All results below come from a machine-learned surrogate that estimates what the named method would give; none is a calculation or measurement. Some random noise has been added.

With exchange and correlation described by ML-estimated HSE06, the binding energy (drop in energy from two distant neutral defects to one neutral pair) for Re at a site normally held by Ge as a nearest neighbour of P at a site normally held by Ge in Ge is 1.32 eV.
This section concerns a single O atom replacing Si next to interstitial Pd in SiGe, ordered as zinc blende (the real alloy is random), whose neutral-pair binding energy (positive when the pair is more stable than its separate neutral parts) in ML-estimated HSE06 is 2.2 eV.
For reference, the ML-estimated HSE06 defect-pair binding energy for the 1NN complex of Al substituting for Ge with substitutional Cr on the Ge site in Ge (remark: all defects neutral) is about 0.14 eV.
We consider Ba substituting for Ge directly beside the B_i defect in SiGe (remark: all defects neutral), for which the ML-estimated HSE06 defect-pair binding energy is 3.0 eV.
System: the Fe interstitial in the first coordination shell of the Nb-on-Ge substitution in SiGe; functional: ML-estimated HSE06; pair stabilization energy (energy saved by combining two neutral defects into a neutral complex): about 1.3 eV.
The ML-estimated HSE06 data give the neutral complex binding energy for a complex of interstitial Cr and Y on the Si sublattice at nearest-neighbour separation in silicon as about 2.2 eV.
For a defect pair in SiGe, ordered as zinc blende (the real alloy is random) with the Pd_i defect next to a single Al atom replacing Si (remark: all defects neutral), we find the ML-estimated HSE06 pairwise binding energy to be about 1.6 eV.
[ML-estimated HSE06] The neutral-state binding energy for the 1NN complex of the In_Ge substitutional defect with the Li_Ge substitutional defect in germanium is about 1.2 eV.
With exchange and correlation described by ML-estimated HSE06, the pair binding energy (energy of the isolated neutral defects minus that of the neutral pair) for Al at an interstitial site directly beside one Pd atom in place of a host Si atom in SiGe (F-43m) is 1.9 eV.
For the first-neighbour pair formed by Ba occupying one Si site and one Re atom in place of a host Ge atom in SiGe, ordered as zinc blende (the real alloy is random) (remark: all defects neutral), the ML-estimated HSE06 defect-defect binding energy is 2.1 eV.
In the case of a vacancy with one As and one Si on neighbouring lattice sites in germanium, the total binding energy (fully separated minus clustered, neutral charge states throughout) from ML-estimated HSE06 is 1.8 eV.
[ML-estimated HSE06] The defect-pair binding energy for the 1NN complex of Nb occupying one Ge site with the Ta_i defect in SiGe (F-43m) (remark: all defects neutral) is 1.88 eV.
The interstitial detachment energy (cost of moving the added interstitial far from the cluster, all species neutral) for germanium containing an extra Pd atom between lattice sites attached to a dopant-vacancy complex of composition Mg4V, according to ML-estimated HSE06, is 2.4 eV.
The ML-estimated HSE06 prediction for the binding energy (neutral pair relative to its separate neutral parts, positive if bound) of the Fe_Si substitutional defect paired with an extra O atom between lattice sites at nearest-neighbour distance in Si (Fd-3m) is 0.2 eV.
